Rough figures, taken from calculations and perturbed at random.

This section concerns S-doped Co at 700 K, whose grain boundary segregation energy for the lowest-energy site in approximate r²SCAN is about -2.1 eV.
This section concerns Au-doped Ni at 400 K, whose grain boundary segregation energy for the lowest-energy site in approximate r²SCAN is about -1.12 eV.
At the approximate HSE06 level, the solute segregation energy ΔE_seg referenced to a bulk-like site in Si for Te substituting for Ge or Si at the Si0.5Ge0.5/Si(110) heterointerface (1.19×10¹⁴ per cm²) (remark: the alloy is an ordered stand-in) is 0.0 eV.
Approximate PBE0 binding energy of the complex (positive = bound) for (Ga_Zr-Ti_Zr) (q = +2) formed from Ga_Zr (q = +1) + Ti_Zr (q = +1) for the Ti-Ga pair (TiZr–GaZr) in m-zirconium(IV) oxide (remark: the host may rearrange around Ga_Zr–Ti_Zr(+2); the host may rearrange around Ga_Zr(+1)): about -0.2 eV.
The conduction band step from BN to RbO that approximate r2SCAN+rVV10 with HSE06 band edges assigns to Immm RbO(011) on P63/mmc BN(0001) is 1.7 eV.
Checked the approximate r2SCAN+rVV10 work of separation (WoS) for CuAu (101) on NiGe (011) (MnP type) and got about 1.66 J/m².
